Surrogate-model predictions (not calculations).

[ML-DFT-r2SCAN] Fe2Pt in I4/mmm, No. 139: resistivity–mean free path product along the best axis = 7.5 ×10⁻¹⁶ Ω m²
[ML-DFT-r2SCAN] Al3Pd2In4 in C2/m, No. 12: resistivity–mean free path product along the best axis = 12.2 ×10⁻¹⁶ Ω m²
[ML-DFT-r2SCAN] Ba12Sr2CaZn2Pd in Cmc21, No. 36: resistivity–mean free path product along the best axis = 61.9 ×10⁻¹⁶ Ω m²
[ML-DFT-r2SCAN] Y8Nb3W2 in P-1: resistivity–mean free path product along the best axis = 23.4 ×10⁻¹⁶ Ω m²
[ML-DFT-r2SCAN] TaPt4Ag2Ga in P4/mmm, No. 123: resistivity–mean free path product along the best axis = 11.4 ×10⁻¹⁶ Ω m²
[ML-DFT-r2SCAN] GeCuAu in Imm2, No. 44: resistivity–mean free path product along the best axis = 9.6 ×10⁻¹⁶ Ω m²
[ML-DFT-r2SCAN] Nb3Mn4Al in P4/mmm, No. 123: resistivity–mean free path product along the best axis = 13.4 ×10⁻¹⁶ Ω m²
[ML-DFT-r2SCAN] Co2Ga in I4/mmm, No. 139: resistivity–mean free path product along the best axis = 7.3 ×10⁻¹⁶ Ω m²
[ML-DFT-r2SCAN] YZrCu2Ge2 in Cm, No. 8: resistivity–mean free path product along the best axis = 17.8 ×10⁻¹⁶ Ω m²
[ML-DFT-r2SCAN] Zr3AuAl3 in Cmcm, No. 63: resistivity–mean free path product along the best axis = 11.1 ×10⁻¹⁶ Ω m²
[ML-DFT-r2SCAN] SrIn9Ag6Au8 in R3m, No. 160: resistivity–mean free path product along the best axis = 14.4 ×10⁻¹⁶ Ω m²
[ML-DFT-r2SCAN] WSeB2 in Amm2, No. 38: resistivity–mean free path product along the best axis = 19.5 ×10⁻¹⁶ Ω m²
[ML-DFT-r2SCAN] TiCuGeAs3 in P4mm: resistivity–mean free path product along the best axis = 12.7 ×10⁻¹⁶ Ω m²
[ML-DFT-r2SCAN] CaCeCuGe3Rh4 in P-6m2, No. 187: resistivity–mean free path product along the best axis = 15.9 ×10⁻¹⁶ Ω m²
[ML-DFT-r2SCAN] Y4Mg16Fe3NiGe8 in P2/m: resistivity–mean free path product along the best axis = 43.5 ×10⁻¹⁶ Ω m²
[ML-DFT-r2SCAN] Bi10SiF6 in P-1, No. 2: resistivity–mean free path product along the best axis = 84 ×10⁻¹⁶ Ω m²
[ML-DFT-r2SCAN] Ga4AlAu5 in P4/mmm: resistivity–mean free path product along the best axis = 8.6 ×10⁻¹⁶ Ω m²
[ML-r²SCAN+rVV10] Y6Sb2Te3Se in C2/m, No. 12: resistivity–mean free path product along the best axis = 23.6 ×10⁻¹⁶ Ω m²
[ML-DFT-r2SCAN] TcZn8Si7Sb16 in P3m1, No. 156: resistivity–mean free path product along the best axis = 140 ×10⁻¹⁶ Ω m²
[ML-DFT-r2SCAN] BiCu6Se8 in Cmmm, No. 65: resistivity–mean free path product along the best axis = 19.7 ×10⁻¹⁶ Ω m²
[ML-DFT-r2SCAN] Ba8PdGeAg2 in P2/m, No. 10: resistivity–mean free path product along the best axis = 47.2 ×10⁻¹⁶ Ω m²
[ML-DFT-r2SCAN] HfTaGa2 in P4/mmm, No. 123: resistivity–mean free path product along the best axis = 11.0 ×10⁻¹⁶ Ω m²
[ML-DFT-r2SCAN] Nb2CuSn2Pd in P2/m, No. 10: resistivity–mean free path product along the best axis = 16.0 ×10⁻¹⁶ Ω m²
[ML-DFT-r2SCAN] La20Mn9Tl3 in P4/ncc, No. 130: resistivity–mean free path product along the best axis = 35.8 ×10⁻¹⁶ Ω m²
[ML-DFT-r2SCAN] Ti2CoPd9 in P4/mmm, No. 123: resistivity–mean free path product along the best axis = 17.9 ×10⁻¹⁶ Ω m²
[ML-DFT-r2SCAN] La30Mn9Cu6Pd5 in P21/m, No. 11: resistivity–mean free path product along the best axis = 33.5 ×10⁻¹⁶ Ω m²
[ML-DFT-r2SCAN] ZrTiSbAs in P-6m2, No. 187: resistivity–mean free path product along the best axis = 31.7 ×10⁻¹⁶ Ω m²
[ML-DFT-r2SCAN] NiO2Zn3 in Cmcm: resistivity–mean free path product along the best axis = 25.9 ×10⁻¹⁶ Ω m²
[ML-DFT-r2SCAN] La5AsS4 in Immm, No. 71: resistivity–mean free path product along the best axis = 13.6 ×10⁻¹⁶ Ω m²
[ML-DFT-r2SCAN] TaMnRh6 in P4/mmm, No. 123: resistivity–mean free path product along the best axis = 9.0 ×10⁻¹⁶ Ω m²
[ML-DFT-r2SCAN] Y2Ni16Si in R3m: resistivity–mean free path product along the best axis = 14.5 ×10⁻¹⁶ Ω m²
[ML-DFT-r2SCAN] Sc4Bi2CN in P-3m1, No. 164: resistivity–mean free path product along the best axis = 10.8 ×10⁻¹⁶ Ω m²